Machine-learning estimates, not calculations

monoclinic ZrO2 (P21/c), Li_i interstitial beside interstitial H by ML-HSE06 (remark: shallow levels aren't counted) => ε(+2/0) referenced to the valence band edge 3.71 eV
4H-SiC, O_Si-S_C pair by surrogate HSE06 (remark: shallow levels aren't counted) => thermodynamic charge transition level (-1/-2) from the valence band 3.1 eV
monoclinic HfO2, N atom occupying an O site next to substitutional Na on the Hf sublattice by surrogate HSE06 (remark: shallow levels aren't counted) => -1/-2 level relative to the VBM 2.71 eV
HfZrO4 (Pc), C_Zr-Sr_Hf pair, an ordered alloy by ML-HSE06 (remark: shallow levels aren't counted) => position of the 0/-2 level above the VBM 1.65 eV
beta-Ga2O3 (C2/m), complex of a Re_Ga substitution and tungsten on the gallium site by ML-estimated HSE06 (remark: shallow levels aren't counted) => location of ε(+3/+2) above the valence band edge 2.09 eV
zinc-blende SiGe (F-43m), Mg on Si's site next to P on Si's site, an ordered alloy by estimated HSE06 (remark: shallow levels aren't counted) => (0/-1) level measured from the valence band maximum 0.1 eV
A-La2O3, vacant La site next to an extra, interstitial Be atom by surrogate HSE06 (remark: shallow levels aren't counted) => E(+2/+1) − E_VBM 0.62 eV
Si-I, As_Si-Pd_Si pair by ML-HSE06 (remark: shallow levels aren't counted) => ε(+1/0) − E_V 0.55 eV
ZB GaAs, As in place of one Ga atom paired with Hf substituting for Ga by estimated HSE06 (remark: shallow levels aren't counted) => +2/+1 ionization level above the VBM 0.43 eV
anatase TiO2, Cu at a Ti site paired with Lu substituting for Ti by ML-estimated HSE06 (remark: shallow levels aren't counted) => transition level above valence band (-2/-3) 1.98 eV
BN (F-43m), Ca substituting for B next to substitutional Mg on the B site by estimated HSE06 (remark: shallow levels aren't counted) => transition level for +1/0 relative to the VBM 0.54 eV
wurtzite AlN, Na on Al's site next to Zn on Al's site by ML-estimated HSE06 (remark: shallow levels aren't counted) => energy of the -2/-3 transition above the valence band top 2.64 eV
2H-MoS2 (P63/mmc), first-neighbour pair formed by P on the S sublattice and substitutional Lu on the Mo site by ML-predicted HSE06 (remark: shallow levels aren't counted) => transition level for 0/-1 relative to the VBM 0.26 eV
beta-Si3N4, Ba on the Si site next to a H_i interstitial by surrogate HSE06 (remark: shallow levels aren't counted) => E(-1/-3) − E_VBM 5.02 eV